non-crystalline Ni0.73Zr0.19B0.08 by ML-DFT (r2SCAN) (remark: a learned potential made the glass; the modulus is about 15% above a fully relaxed glass's) => Young's modulus of elasticity 119 GPa
Na4Sr2MgSi2N6 in C2/m, (11-1) face by ML-DFT (r2SCAN) => ionisation energy 2.28 eV
CuMo3Pb3O10 in Imma by ML-DFT (r2SCAN) => electronic contribution to the dielectric constant from r2SCAN 9.5
Ba8Li3Ag8Sn2Au4 in Cm by ML-DFT (r2SCAN) => unscreened plasma frequency 2.10 eV
single-layer antimonene supported on HfTe2 by ML-r²SCAN+rVV10 with HSE06 band edges (remark: this method failed a lab check) => electron Schottky barrier 1.39 eV
hexagonal Co(10-11)/layered antiperovskite Na4OI2(001) interface by ML-r²SCAN+rVV10 with HSE06 band edges (remark: this method failed a lab check) => electron Schottky barrier 1.31 eV
Ti dissolved in Co (hcp) at 500 K by ML-DFT (r2SCAN) => ΔG_seg (bulk → GB) -0.32 eV
NiPd3Si4 in P21/m by ML-DFT (r2SCAN) => ΔH_f -0.46 eV per atom
Li2ZnGeS4 in I-4, (100) face by ML-r²SCAN+rVV10 => ionisation energy 6.37 eV
La2Rh4Ga3 in Cmce, (101) face by ML-DFT (r2SCAN) => surface energy γ 1.31 J/m^2
Ge0.36Sb0.07Se0.33S0.24 glass by ML-r²SCAN+rVV10 (remark: a learned potential made the glass) => mass density 4.19 g/cm3
Mg8Sn2Pd7Pt14Rh2 in P4/mmm by ML-DFT (r2SCAN) => bulk modulus B_0 178 GPa
tetragonal BiOF(001) deposited on trigonal SrMg2N2(10-11) by ML-r²SCAN+rVV10 with HSE06 band edges => valence-band offset (BiOF minus SrMg2N2) -3.24 eV
Ca7SiC3N10 in Cm by ML-r²SCANh => static k value 12.1
4H-SiC(000-1) with a TaNi2 overlayer by ML-r²SCAN with HSE06 band edges (remark: this method failed a lab check) => electron Schottky barrier 1.35 eV
monolayer InSe on Os(0001) by ML-r²SCAN+rVV10 => W_ad (unrelaxed) 2.15 J/m^2
Lu24Zr27TaN26 in P63/mmc by ML-DFT (r2SCAN) => bulk modulus B_0 144 GPa
HgAgScTe3 in Cmcm, temperature: 300 K by ML-r²SCAN+rVV10 => isotopically pure κ_ph 0.67 W m-1 K-1
K2NaGaP2 in Ibam by ML-r²SCAN+rVV10 => shear modulus 18.0 GPa
Ba2SrAl2As4 in C2/m, O_As defect by ML-DD-RSH-CAM (remark: further charges may be stable) => acceptor level (−1/0) above E_v 1.08 eV
Ca3Zn3Te3SeS2 in R3m by ML-DFT (r2SCAN) => directionally averaged lattice thermal conductivity κ_l at 300 K for a monoisotopic composition (Peierls–Boltzmann equation, r2SCAN) 2.96 W m-1 K-1
scandium orthovanadate (ScVO4) in Cmcm, Cl_O defect by ML-hybrid DFT (HSE06) (remark: further charges may be stable) => donor level (0/+1) above E_v 2.97 eV
Rh3Bi14 in Fddd by ML-r²SCAN+rVV10 => predicted band gap 0.00 eV
B14H11Cl2N in P21 by ML-r²SCAN+rVV10 => m_h 12.4 m0
Au2CdSiTe4 in Pmn21, (010) face by ML-r²SCAN+rVV10 => ionisation energy 4.99 eV
R-3m Ba3As2O8(01-12) on Amm2 BaTiO3(010) by ML-r²SCAN+rVV10 with HSE06 band edges => valence-band offset (Ba3As2O8 minus BaTiO3) -0.52 eV
Lu3ScO6 in Ia-3 by ML-DFT (r2SCAN) => ΔH_f -3.86 eV per atom
ordered HfIn0.5Al0.5 in C2/m, (11-2) face by ML-DFT (r2SCAN) => surface energy γ 1.52 J/m^2
Hf2ZnAl3 in P63/mmc by ML-DFT (r2SCAN) => bulk resistivity at room temperature 32.2 μΩ cm
PoO2 in P42/nmc by an ML model of an optimally tuned hybrid with spin-orbit coupling => predicted band gap 2.26 eV
Sc2Sb on ZnS(001) by ML-DFT (r2SCAN) => specific interfacial energy -1.15 J/m^2
ZrRe in Pm-3m, (110) surface by ML-DFT (r2SCAN) => surface energy γ 2.52 J/m^2